compound, functional, work of adhesion W_adh for rigid separation [J/m2]
monolayer gallium telluride contacted by cobalt(10-10), ML-r2SCAN+rVV10, 1.02
monolayer α-In2Se3 (octahedral In down) on Ga(010), ML-r2SCAN+rVV10, 1.82
monolayer tin diselenide contacted by bismuth(0001), ML-r2SCAN+rVV10, 0.37
monolayer WSi2N4 contacted by nickel(111), ML-r2SCAN+rVV10, 0.51
monolayer bismuth oxyiodide contacted by tantalum(110), ML-r2SCAN+rVV10, 0.82
monolayer α-In2Se3 (tetrahedral indium down) contacted by tin(100), ML-r2SCAN+rVV10, 0.30
monolayer WS2 on ZrTe2, ML-r2SCAN+rVV10, 0.27
monolayer tin selenide contacted by gold(100), ML-r2SCAN+rVV10, 1.02
monolayer MoSSe (Se side down) on RhTe2, ML-r2SCAN+rVV10, 0.32
monolayer phosphorene contacted by zirconium nitride (100), ML-r2SCAN+rVV10, 1.40
monolayer molybdenum ditelluride contacted by tin(101), ML-r2SCAN+rVV10, 0.40
monolayer zirconium diselenide contacted by niobium carbide (100), ML-r2SCAN+rVV10, 0.95
monolayer GaTe on TaN(100), ML-r2SCAN+rVV10, 1.34
monolayer tin diselenide contacted by aluminum(110), ML-r2SCAN+rVV10, 5.99
monolayer zirconium disulfide contacted by cobalt disilicide (111), ML-r2SCAN+rVV10, 0.63
monolayer bismuth oxybromide contacted by PtTe, ML-r2SCAN+rVV10, 0.24
monolayer SnSe on Nb(110), ML-r2SCAN+rVV10, 4.10
monolayer phosphorene on IrTe2, ML-r2SCAN+rVV10, 0.33
monolayer α-In2Se3 (octahedral indium down) contacted by molybdenum disilicide (110), ML-r2SCAN+rVV10, 1.24
monolayer phosphorene contacted by Pt3Sn(111), ML-r2SCAN+rVV10, 2.09
monolayer tin monosulfide contacted by bismuth(01-12), ML-r2SCAN+rVV10, 0.43
monolayer gallium selenide contacted by iron(110), ML-r2SCAN+rVV10, 1.07
monolayer arsenene contacted by tungsten(110), ML-r2SCAN+rVV10, 2.21
monolayer lead iodide contacted by palladium(110), ML-r2SCAN+rVV10, 1.54
monolayer tin disulfide contacted by zirconium(0001), ML-r2SCAN+rVV10, 8.72
monolayer zirconium triselenide contacted by ruthenium aluminide (110), ML-r2SCAN+rVV10, 2.38
monolayer bismuth telluride contacted by palladium(110), ML-r2SCAN+rVV10, 2.61
monolayer GaS on Nb2Te, ML-r2SCAN+rVV10, 0.28
monolayer tin monoxide contacted by Cu3Au(111), ML-r2SCAN+rVV10, 1.19
monolayer α-In2Se3 (tetrahedral indium down) contacted by arsenic(0001), ML-r2SCAN+rVV10, 0.23
monolayer tin diselenide contacted by niobium disulfide, ML-r2SCAN+rVV10, 0.27
monolayer tungsten diselenide contacted by gold(111), ML-r2SCAN+rVV10, 0.62